Estimates from a network trained on simulations for known or invented materials:

Calculations on CdAgBr₃Cl₈ (space group P3m1, trigonal) with ML-DFT-HSE06 yield an estimated bandgap of 2.3 eV.
With ML-DFT-r2SCAN, we obtain for diamond (100) covered by W a γ_int of 4.4 J m-2.
With ML-r²SCAN+rVV10 with HSE06 band edges, we obtain for tetragonal CuAlS₂ (110) grown on tetragonal SrMoO₄ (001) a valence band offset E_v(CuAlS₂) − E_v(SrMoO₄) of 3.2 eV.
Calculations on Ru in the Ti matrix (T = 500 K) with ML-DFT-r2SCAN yield a Gibbs energy of GB segregation of -0.5 eV.
With ML-r²SCAN+rVV10, we obtain for orthorhombic NiSi (001) on rhombohedral Al₂O₃ (0001) (remark: this method failed a lab check) a work of interfacial separation of 1.7 J m-2.
With ML-r²SCAN+rVV10, we obtain for CdTh₅Se₄ (space group C2/m, monoclinic) a formation energy of -1.4 eV per atom.
With ML-r²SCAN+rVV10, we obtain for C₁₂H₂₁NO (space group P-1, triclinic) a bulk modulus K of 12 GPa.
Calculations on Hf₃Ti₆Si₅ (space group C2/m, monoclinic) with ML-DFT-PBEsol yield an intrinsic resistivity at 300 K of 81 μΩ-cm.
Calculations on the cubic CoSi₂ (110)/trigonal CaMg₂Bi₂ (10-11) contact with ML-r²SCAN+rVV10 with HSE06 band edges (remark: this method failed a lab check) yield an n-SBH of 0.8 eV.
With ML-DFT-r2SCAN, we obtain for crystalline MoC on top of a-Al₂O₃, with 4.5 interfacial O atoms per nm² (remark: a learned potential made the glass; this method failed a lab check) an eWF of 4.5 eV.
Calculations on cubic Cu₃TaS₄ (110) grown on cubic CaF₂ (111) with ML-r²SCAN+rVV10 with HSE06 band edges yield a valence band offset E_v(Cu₃TaS₄) − E_v(CaF₂) of 4.7 eV.
Calculations on a Re (0001) contact to 1L-phosphorene with ML-r²SCAN+rVV10 with HSE06 band edges (remark: this method failed a lab check) yield an n-SBH of 0.5 eV.
Calculations on amorphous Te53Si47 oxide with ML-r²SCAN with HSE06's shift (remark: a learned potential made the glass; this method failed a lab check) yield an estimated Tauc gap of 3.8 eV.
With ML-r²SCAN+rVV10 with HSE06 band edges, we obtain for the tetragonal Nb₅Ge₃ (110)/anti-PbCl2-type Cs₂S (100) contact (remark: this method failed a lab check) an n-SBH of 0.8 eV.
With ML-DFT-r2SCAN, we obtain for SrIn₃Ga(110) (space group I-4m2, tetragonal) a work function of 3.7 eV.
Calculations on amorphous Zn₀.₃₂P₀.₃₄S₀.₃₄ with ML-DFT-r2SCAN (remark: a learned potential made the glass) yield a low-frequency dielectric constant of 12.